Properties predicted by machine learning for materials that may not exist (not calculations):

We ran ML-HSE06 + SOC on an In0.3125Ga0.6875As0.125Sb0.875/In0.5Ga0.5As0.375Sb0.625 heterostructure, pseudomorphic on InP(001) and found that its estimated bandgap of the second layer is 0.310 eV.
When an InGaAs (50% In)/In0.875Ga0.125As0.6875P0.3125 heterostructure, pseudomorphic on Al0.6875Ga0.3125Sb(001) is calculated with ML-HSE06 + SOC, the estimated bandgap of the second layer is 0.361 eV.
We ran ML-HSE06 + SOC on In0.5Ga0.5As/In0.375Al0.625As0.875Sb0.125 on GaAs(001) and found that its estimated bandgap of the second layer is 1.41 eV.
When an AlPSb (18.75% Sb)/In0.4375Al0.5Ga0.0625Sb heterostructure, pseudomorphic on GaAs(001) is calculated with ML-HSE06 + SOC, the estimated bandgap of the second layer is 0.554 eV.